Estimated by a model fitted to DFT

NiAl(110)/TiO2(101) (rutile structure) was studied in surrogate r²SCAN+rVV10 (remark: this method failed a lab check: a work of adhesion's change between two substrates), where its interface separation energy equals 1.23 J m⁻². a film of TiH2(112) on K2O(110) was studied in surrogate r²SCAN+rVV10 (remark: this method failed a lab check: work of separation), where its work of separation per unit area equals 2.06 J m⁻². Within surrogate r²SCAN+rVV10, I4/mmm NbGa3(101) on Pm-3m HoTl(100) is found to have a work of separation per unit area of 3.06 J m⁻². a film of GdAlO3(100) on RbI(110) was studied in surrogate r²SCAN+rVV10, where its work of separation per unit area equals 0.52 J m⁻². a film of WB2(0001) on MgPd(111) was studied in surrogate r²SCAN+rVV10, where its work of separation per unit area equals 3.42 J m⁻². Within surrogate r²SCAN+rVV10, a film of Si(100) on Bi2SiO5(100) is found to have a work of separation per unit area of 3.12 J m⁻². Within surrogate r²SCAN+rVV10, a film of ThN(100) on CaMoO4(001) (remark: this method failed a lab check: work of separation) is found to have a work of separation per unit area of 1.89 J m⁻². a film of Ca(100) on Nb2GaC(0001) was studied in surrogate r²SCAN+rVV10, where its work of separation per unit area equals 2.13 J m⁻².